Predictions of a model fitted to DFT (not calculations):

Calculations on tetragonal CuAl2(211) on rhombohedral RbLaO2(0001), fit 2 with ML-r2SCAN+rVV10 with HSE06 band edges (remark: this method failed a lab check) yield an n-type Schottky barrier of 4.12 eV.
With ML-r2SCAN with HSE06 band edges, we obtain for Y5Ge3/InAlAs2(001) (remark: this method failed a lab check) an n-type Schottky barrier of 0.22 eV.
Calculations on monolayer ZrS2 on RhTe2 with ML-r2SCAN+rVV10 with HSE06 band edges (remark: this method failed a lab check) yield an n-type Schottky barrier of 0.31 eV.
Calculations on La3Mg5NbCo3Pt12 [Amm2] with ML-r2SCAN meta-GGA yield an enthalpy of formation of -0.79 eV/atom.
With ML-r2SCAN meta-GGA, we obtain for La solute in Ni at 700 K a ΔG_seg at grain boundaries of -2.20 eV.
With ML-r2SCAN+rVV10 with HSE06 band edges, we obtain for monolayer SnS on TiSe2 (remark: this method failed a lab check) an n-type Schottky barrier of 1.88 eV.
With ML-r2SCAN meta-GGA, we obtain for a neutral Cr vacancy in CrCo3 [P-6m2] (Cr-rich) an E_form of 1.27 eV.
Calculations on CaPdO3(101) [Pnma] with ML-RPBE yield a RPBE adsorption energy of H of -1.91 eV.
Calculations on Y4MgInCu2 [Cmcm] with ML-r2SCAN meta-GGA yield a plasma energy ħω_p of 2.48 eV.
With ML-r2SCAN meta-GGA, we obtain for ordered InScSb1.5As0.5(30-1) [C2] a surface energy γ of 0.56 J/m2.
Calculations on La in dilute solid solution in Sn [I4_1/amd] with ML-r2SCAN meta-GGA yield an enthalpy of dissolution of the solute from its elemental form of -1.61 eV.
With ML-r2SCAN+rVV10 with HSE06 band edges, we obtain for ZrS3 monolayer contacted by CuZn(110) (remark: this method failed a lab check) an n-type Schottky barrier of 0.09 eV.